# Learned estimates of DFT results

crystal	symmetry	functional	result
Ag<sub>2</sub>In<sub>2</sub>Sr	I4/mmm	ML-r2SCAN	plasma frequency ω<sub>p</sub> 5.97 eV
Fe<sub>14</sub>GaTa	R3	ML-r2SCAN	plasma frequency ω<sub>p</sub> 3.31 eV
Sc4TaIr5	P4/mmm	ML-r2SCAN	plasma frequency ω<sub>p</sub> 4.44 eV
AlFe<sub>3</sub>Ge	R-3m	ML-r2SCAN, from the Fermi surface	average plasma frequency 2.51 eV
Bi<sub>2</sub>La<sub>6</sub>Mg	P-62m	ML-r2SCAN	plasma frequency ω<sub>p</sub> 1.59 eV
CaCu4As6	P-6m2	ML-r2SCAN	plasma frequency ω<sub>p</sub> 4.03 eV
SrMg2PdZn	P4/mmm	ML-r2SCAN	plasma frequency ω<sub>p</sub> 4.32 eV
Cu<sub>6</sub>Fe<sub>3</sub>Ni<sub>3</sub>Pd<sub>2</sub>Pt<sub>2</sub>	P4mm	ML-r2SCAN	plasma frequency ω<sub>p</sub> 5.35 eV
Al<sub>3</sub>Ga<sub>6</sub>MgV<sub>8</sub>	C2/m	ML-r2SCAN	plasma frequency ω<sub>p</sub> 2.01 eV
Mg6Be5In	Immm	ML-r2SCAN	plasma frequency ω<sub>p</sub> 6.31 eV
BiLa<sub>8</sub>Si<sub>5</sub>	I-4	ML-r2SCAN	plasma frequency ω<sub>p</sub> 1.31 eV
YMg3Ru	Pnma	ML-r2SCAN	plasma frequency ω<sub>p</sub> 3.27 eV
GaLa<sub>2</sub>Rh<sub>4</sub>Si<sub>3</sub>	P-4m2	ML-r2SCAN	plasma frequency ω<sub>p</sub> 3.87 eV
Mn<sub>3</sub>NiRh<sub>4</sub>	I4<sub>1</sub>32	ML-r2SCAN	plasma frequency ω<sub>p</sub> 3.46 eV
Mg4Sc7S11	R-3m	ML-r2SCAN	plasma frequency ω<sub>p</sub> 3.59 eV
CoSiTi<sub>2</sub>V<sub>4</sub>	Immm	ML-r2SCAN	plasma frequency ω<sub>p</sub> 2.64 eV